Estimates for ideal, clean interfaces

SrSe(100) on LiF(100) by estimated r²SCAN+rVV10 -> work per unit area to separate the interface into two free surfaces 0.34 J/m²
LaZn5(10-10) on La2Si2O7(001) by estimated r²SCAN+rVV10 (remark: this method failed a lab check: work of separation) -> work per unit area to separate the interface into two free surfaces 1.32 J/m²